Surrogate-model predictions for possibly hypothetical materials.

Within ML-r2SCAN meta-GGA, crystalline TiN on amorphous HfO2 (remark: a learned potential made the glass; this method failed a lab check) is found to have a Φ<sub>m</sub>,eff of 3.67 eV.
Within ML-r2SCAN+rVV10, Mg(0001) on B-ended ZrB2(0001) (aluminium diboride structure) (remark: this method failed a lab check) is found to have a work of separation of 3.85 J/m2.
Within ML-r2SCAN meta-GGA, a MoRh<sub>3</sub>/AlN(000-1) stack is found to have a γ<sub>int</sub> of 2.28 J/m2.
tetragonal GeO<sub>2</sub>(100) grown on hexagonal ZnO(10-10) was studied in ML-r2SCAN+rVV10 with HSE06 band edges, where its E<sub>v</sub>(GeO<sub>2</sub>) - E<sub>v</sub>(ZnO) equals -1.62 eV.
Within ML-r2SCAN meta-GGA, AsSe4S (Imm2) is found to have an electronic contribution to the dielectric constant of 7.26.
CaIn<sub>4</sub>Ga<sub>2</sub> (Cmmm, No. 65) was studied in ML-r2SCAN meta-GGA, where its G equals 12.7 GPa.
Within ML-GGA-PBEsol, the (111) surface of GeAsS (P213) is found to have an E<sub>vac</sub> − E<sub>F</sub> of 4.92 eV.
Ge<sub>2</sub>Mo<sub>3</sub>WS<sub>12</sub> (P-3m1, No. 164) was studied in ML-r2SCAN and r2SCAN+rVV10, where its static k value equals 11.4.
a Pt(001) coating on Mo<sub>2</sub>C(111) was studied in ML-r2SCAN+rVV10 (remark: this method failed a lab check), where its work of separation equals 4.45 J/m2.
Ca<sub>2</sub>Ni<sub>2</sub>Ge (131) (Fdd2, No. 43) was studied in ML-r2SCAN meta-GGA, where its surface energy γ equals 1.02 J/m2.
Within ML-r2SCAN+rVV10, Cs<sub>2</sub>S<sub>3</sub> (R-3m, No. 166) is found to have a bulk modulus of 17.5 GPa.
ML SnS supported on Ta(110) was studied in ML-r2SCAN+rVV10, where its work of separation without relaxation equals 4.64 J/m2.